Surrogate-model predictions

- ZnTe (F-43m), In migration by the interstitial mechanism, zinc-blende, charge +1: ML-r2SCAN diffusion barrier 1.04 eV
- ZrSiO4 (I41/amd), migration of interstitial platinum, zircon-type, charge 0: ML-predicted r2SCAN rate-limiting migration barrier 0.6 eV
- corundum (Al2O3), Y on Al's site next to Zr on Al's site: ML-predicted HSE06 (remark: shallow levels aren't counted) 0/-1 level relative to the VBM 6.99 eV
- β-Ga2O3, 1NN complex of one Mg atom in place of a host Ga atom with the Sb_Ga substitutional defect: ML-HSE06 binding energy for Mg_Ga(-1) + Sb_Ga(+2) → Mg_Ga–Sb_Ga(+1) 0.91 eV